ordered Ta₀.₇₅Nb₀.₂₅VO₅ [No. 14] was studied in ML-r2SCAN+U, where its ε_s equals 31.3.

amorphous Ge₃₃As₁₆Sb₁₃Te₃₈ was studied in ML-r2SCAN+rVV10 (remark: a learned potential made the glass), where its elastic modulus (E) equals 29.4 GPa.

amorphous Hf₀.₇₄Al₀.₂₆O₁.₄₅₄N₀.₂₇₇ was studied in ML-r2SCAN+rVV10 (remark: a learned potential made the glass), where its formation energy equals -3.26 eV/atom.

the (102) RaZnAsF surface [No. 129] (from the bulk band edges) was studied in ML-r2SCAN meta-GGA, where its ionization energy equals 3.31 eV.